Surrogate-model predictions

1. P6_3/mmc Mo2GaC (0001) with an Im-3m Mo (110) overlayer: estimated r2SCAN+rVV10 work of interfacial separation 5.77 J/m2
2. P2_1/m HfSe3 (001) with a Fm-3m La (100) overlayer: estimated r2SCAN+rVV10 (remark: this method failed a lab check: work of separation) work of interfacial separation 3.45 J/m2
3. P-3m1 SrZn2As2 (10-11) with a Fm-3m AgBr (100) overlayer: estimated r2SCAN+rVV10 work of interfacial separation 0.82 J/m2
4. I4/mmm TiAl3 (112) with a Pnma Cr3C (001) overlayer: estimated r2SCAN+rVV10 work of interfacial separation 4.47 J/m2
5. Cmc2_1 Bi2SiO5 (110) with a Cmce Bi2TeO6 (010) overlayer: estimated r2SCAN+rVV10 work of interfacial separation 0.73 J/m2
6. Fm-3m TiC (100) with a Pm-3n Nb3Pt (111) overlayer: estimated r2SCAN+rVV10 work of interfacial separation 3.26 J/m2
7. R-3 BiI3 (01-12) with a R3c BiAlO3 (11-20) overlayer: estimated r2SCAN+rVV10 work of interfacial separation 0.58 J/m2
8. R-3c NdAlO3 (01-12) with a P4/mmm FePd (101) overlayer: estimated r2SCAN+rVV10 (remark: this method failed a lab check: work of separation) work of interfacial separation 1.4 J/m2
9. Fm-3m Co2MnSi (111) with an I4/mmm Gd2BiO2 (101) overlayer: estimated r2SCAN+rVV10 work of interfacial separation 2.44 J/m2
10. Fm-3m Ca (100) with a Pm-3m ZrRu (111) overlayer: estimated r2SCAN+rVV10 work of interfacial separation 2.68 J/m2
11. P2_1/m MoTe2 (001) with a Fd-3m MgCu2 (110) overlayer: estimated r2SCAN+rVV10 work of interfacial separation 1.25 J/m2
12. Fd-3m TiW (110) [bcc (110)] with a Pm-3n Nb3Sn (110) overlayer: estimated r2SCAN+rVV10 work of interfacial separation 4.73 J/m2
13. Fm-3m VN(100) on Pm-3n V3Sn(111): estimated r2SCAN+rVV10 work of interfacial separation 3.19 J/m2
14. P6_3/mmc MoS2 (0001) with a Fd-3m NdMg2 (111) overlayer: estimated r2SCAN+rVV10 (remark: this method failed a lab check: work of separation) work of interfacial separation 1.32 J/m2
15. Fm-3m Ac (111) with a Pm-3m MgPd (110) overlayer: estimated r2SCAN+rVV10 work of interfacial separation 2 J/m2
16. F-43m TaRuSb (100) with a P6_3/mmc NiSb (10-11) overlayer: estimated r2SCAN+rVV10 (remark: this method failed a lab check: work of separation) work of interfacial separation 2.84 J/m2